Surrogate-model predictions

Si substituting for O immediately neighbouring P at a site normally held by Ti in anatase TiO2 was studied in ML-HSE06, where its defect-pair binding energy for P_Ti(+1) + Si_O(+4) → P_Ti–Si_O(+5) equals 1.18 eV.
Within ML-predicted HSE06, the F_i defect immediately neighbouring Fe occupying one Ge site in zinc-blende SiGe in F-43m (an ordered alloy) is found to have a binding energy (positive if they attract) (Fe_Ge(0) + F_i(+1) → Fe_Ge–F_i(+1)) of 0.57 eV.
Interstitial Si atoms in the 0 charge state in ZnO (wurtzite) was studied in surrogate r2SCAN, where its migration barrier equals 0.94 eV.
A nearest-neighbor pair of a Sb_C substitution and iron on the silicon site in zinc-blende SiC was studied in surrogate HSE06, where its binding energy (positive if they attract) (Fe_Si(0) + Sb_C(+1) → Fe_Si–Sb_C(+1)) equals 0.44 eV.